A fitted model's guesses for possibly hypothetical materials:

Calculations on Na3AtBr2 (P-3m1, trigonal) with ML-r2SCAN shifted to the HSE06 gap + SOC yield an optical anisotropy Δn (589 nm) of 0.0061.
With ML-r2SCAN+U shifted to the HSE06 gap, we obtain for Mo(PO4)F (P-1, triclinic) a Δn(λ → ∞) of 0.158.
Calculations on Ca4Ru3O10 (Cmce, orthorhombic) with ML-r2SCAN meta-GGA (remark: probably metallic, and in good metals electrons carry most of the heat) yield a κL,min of 1.55 W/mK.
Calculations on NaDySe2 (R-3m) with ML-r2SCAN+rVV10 yield a max. phonon frequency of 224 cm⁻¹.
With ML-r2SCAN meta-GGA, we obtain for Ag(HF)(H2PO4) (Pna21, orthorhombic) a F_vib including zero-point energy at 600 K of 30 meV/atom.
With ML-r2SCAN shifted to the HSE06 gap, we obtain for Na2ScRhS4 (P2/m, monoclinic) a direct optical absorption coefficient α at λ = 589 nm of 0.1 per μm.
With ML-r2SCAN meta-GGA, we obtain for Y7Ga3N2 (Cmmm) an imaginary part of the interband dielectric function at 1.5 eV of 23.5.
With ML-r2SCAN meta-GGA, we obtain for MgIn4 (Imma, orthorhombic) a solar energy absorption of an opaque layer of 10.5 %.
Calculations on Sr2Mn2SSbH2 (P4mm, tetragonal) with ML-HSE06 hybrid DFT yield a largest atom-resolved magnetic moment of 4.2 Bohr magnetons.
Calculations on ordered Hf0.25Zr1.75Ag2BRh4 (I4/mmm, tetragonal) with ML-r2SCAN meta-GGA yield a cohesive energy per atom of 5.64 eV atom⁻¹.
Calculations on Mg2Si5O12 (P2/c) with ML-r2SCAN meta-GGA yield an estimated Eg^dir of 5.75 eV.
Calculations on NaSn3(HPO4)2(PO4) (C2/c, monoclinic) with ML-r2SCAN+U yield a bulk modulus of 26 GPa.
With ML-r2SCAN meta-GGA, we obtain for CuZn(SO4)2 (C2/m, monoclinic) an energy separation to the next valence band of the same spin of 0.306 eV.
With ML-r2SCAN shifted to the HSE06 gap, we obtain for K3TmSi2O7 (P63/mcm) a maximum theoretical PV efficiency for a 0.5-micrometer-thick absorber (direct absorption only) of 0.0 %.
Calculations on a neutral iridium vacancy (V_Ir) in MgIr2In (Fm-3m, cubic) (Ir-rich) with ML-r2SCAN meta-GGA yield an unrelaxed defect formation energy of 0.78 eV.
With ML-r2SCAN meta-GGA, we obtain for Ba3Pd4Au2 (C2/m) a lowest plasmon energy ħω_pl of 7.6 eV.